Surrogate-model predictions for known or invented materials.

Calculations on In0.875Ga0.125As/Al0.125Ga0.875As on InP(001) with ML-HSE06 with spin–orbit coupling (remark: this method failed a lab check) yield a valence band lineup (first layer measured from the second layer) of 0.02 eV.
Calculations on the Si1−xGex (x = 0.53125)/InxAl1−xP (x = 0.375) heterojunction on Si0.21875Ge0.78125(001) with ML-HSE06 with spin–orbit coupling (remark: this method failed a lab check) yield a valence band lineup (first layer measured from the second layer) of 0.96 eV.
Calculations on the InP/Cd0.875Mg0.125S0.875Se0.125 heterojunction on InP(001) with ML-HSE06 with spin–orbit coupling (remark: this method failed a lab check) yield a valence band lineup (first layer measured from the second layer) of 0.88 eV.
Calculations on the GaAs/GaAs1−xPx (x = 0.4375) heterojunction on Ge(110) with ML-HSE06 with spin–orbit coupling (remark: this method failed a lab check) yield a valence band lineup (first layer measured from the second layer) of 0.14 eV.
With ML-HSE06 with spin–orbit coupling, we obtain for the GaAs/GaAs1−xSbx (x = 0.5) heterojunction on InAs0.4375P0.5625(001) (remark: this method failed a lab check) a valence band lineup (first layer measured from the second layer) of -0.15 eV.
With ML-HSE06 with spin–orbit coupling, we obtain for the InAs/In0.625Ga0.375As0.8125Sb0.1875 heterojunction on In0.125Ga0.875As(001) (remark: this method failed a lab check) a valence band lineup (first layer measured from the second layer) of -0.17 eV.
With ML-HSE06 with spin–orbit coupling, we obtain for the Al0.0625Ga0.9375As0.3125P0.6875/AlAs1−xPx (x = 0.6875) heterojunction on GaAs(110) (remark: this method failed a lab check) a valence band lineup (first layer measured from the second layer) of 0.55 eV.
Calculations on InAs/In0.8125Al0.1875As0.5Sb0.5 on InP(001) with ML-HSE06 with spin–orbit coupling (remark: this method failed a lab check) yield a valence band lineup (first layer measured from the second layer) of -0.45 eV.